A fitted model's guesses for real and hypothetical materials:

Calculations on Tm3H18C5N3F5 in I4/mmm with ML-DD-RSH-CAM with spin-orbit coupling (remark: 4f levels left out) yield a predicted band gap of 5.06 eV.
With ML-r²SCAN+rVV10, we obtain for the Mg_Sn–Sn_Mg double antisite in Mg7SnSe8 in F-43m (charge: 0) an energy to exchange two nearby atoms of -0.31 eV.
With ML-r²SCAN+rVV10 with HSE06 band edges, we obtain for P-4m2 Si3Ge(112) [diamond structure (110)] on P4_2/mnm MgH2(100) a valence offset (film less substrate) of 3.09 eV.
With an ML model of the study of adsorption in HSE06 (starting from r²SCAN+rVV10's structures), we obtain for the (10-11) vanadium diboride surface in P6/mmm an adsorption energy of S by HSE06 of -1.62 eV.
Calculations on the interface between ZrNi2Ga and AlGaAs2(110) with ML-r²SCAN with HSE06 band edges (remark: this method failed a lab check) yield an electron barrier of 0.77 eV.
With ML-r²SCAN, we obtain for Sc5Rh4Zn in P4/mmm a plasma frequency of 3.86 eV.
Calculations on Pnma MoO3(100) on Cmcm YBO3(100) with ML-r²SCAN+rVV10 with HSE06 band edges yield a valence offset (film less substrate) of -1.69 eV.
With ML-r²SCAN, we obtain for LaAl3S6 in P2_1/m a formation energy of -1.52 eV per atom.
With ML-r²SCAN, we obtain for Zr2Al3 in Fdd2 a formation energy of -0.56 eV per atom.
Calculations on a substitutional oxygen impurity at the sulfur site in KCuS in Pnma with ML-r²SCAN+rVV10 with HSE06 band edges (remark: further charges may be stable) yield a transition level above valence band (+1/0) of 0.04 eV.
Calculations on P on In's site in In2AlP3 in Imm2 (in the growth that favours it most) with ML-r²SCAN with HSE06 band edges (remark: further charges may be stable) yield a formation energy with Fermi level in mid gap of 1.86 eV.
Calculations on a stack with a mixed oxide of dysprosium (50%) and vanadium (50%) between amorphous SiO2 and amorphous HfO2 with ML-r²SCAN (remark: a learned potential made the glass; this method failed a lab check; the HfO2 is largely crystalline) yield a threshold shift of -0.222 V.
Calculations on Ba2AsP in Cm with ML-r²SCAN+rVV10 yield a hole mass of 0.65 m_e.
Calculations on amorphous Si87Ba13 oxide with ML-r²SCAN+rVV10 (remark: a learned potential made the glass) yield a density of 2.76 g/cm³.
Calculations on amorphous Ge88Al12 oxide with ML-r²SCAN (remark: a learned potential made the glass) yield a predicted gap with tail states of 3.70 eV.
Calculations on amorphous Y66B34 oxynitride with 23% N with ML-r²SCAN (remark: a learned potential made the glass) yield a static dielectric constant of 15.7.
Calculations on TaPt3 on AlN(10-10) with ML-r²SCAN with HSE06 band edges (remark: this method failed a lab check) yield an electron barrier of 2.88 eV.
With ML-r²SCAN, we obtain for the (11-23) ZrLu2 surface in R-3m a work function of 3.37 eV.
With ML-r²SCAN+U, we obtain for the (100) MnCrF4 surface in P2_1/c an ionization energy of 4.95 eV.
Calculations on glassy Al-La-Sr-O (cation ratio Al:La:Sr = 59:28:13) with ML-r²SCAN with HSE06's shift (remark: a learned potential made the glass; this method failed a lab check) yield a predicted Tauc gap of 5.77 eV.
Calculations on P3221 SiO2(10-11) on P63/mmc LiO(10-12), fit 2 with ML-r²SCAN+rVV10 with HSE06 band edges yield a valence offset (film less substrate) of -2.19 eV.
With ML-r²SCAN, we obtain for the (0001) strontium metavanadate surface in R32 an ionization energy of 5.82 eV.
With ML-r²SCAN+rVV10, we obtain for the monolayer WSe2/Cu(110) interface a unrelaxed work of separation of 0.89 J/m².
Calculations on the (-112) Ba2CuNiO6 surface in P-1 with ML-r²SCAN+U yield an ionization energy of 5.26 eV.